Source of all values: a machine-learned model estimating the named method's output, not calculations or measurements. Some random noise has been added.

The surrogate hybrid DFT (HSE06) prediction for the trapping energy (energy released when the neutral cluster binds one more neutral interstitial) of an interstitial boron atom attached to a vacancy with one Be on neighbouring lattice sites in diamond-cubic Ge (Fd-3m) is about 5.0 eV.
For the lithium interstitial at an interface site in the CuAl (relaxed from COD 9017528)/Si(110) stack (remark: an idealized interface), the surrogate DFT (r2SCAN) interfacial dopant segregation energy is about -1.02 eV.
For Ba(110) on TaN-terminated Ta2N(10-11) (ε-Fe2N type) with 12.7 atoms of chlorine per square nanometre between them (remark: this method has passed no lab check, and failed one on pairs that react), we find the surrogate r2SCAN+rVV10 relaxed separation work (lower of the values for leaving the impurity on the film or on the substrate) to be 0.7 J m-2.
In this work, the binding energy of the complex (neutral pair from neutral constituents, isolated defects minus complex) for a vacancy of As next to N on As's site in cubic BAs (F-43m) at the surrogate hybrid DFT (HSE06) level is 1.0 eV.
Note on an interstitial manganese atom at the interface of Si(100) with an overlayer of Sb (remark: an idealized interface): bulk-to-interface segregation energy with surrogate DFT (r2SCAN) is about -0.8 eV.
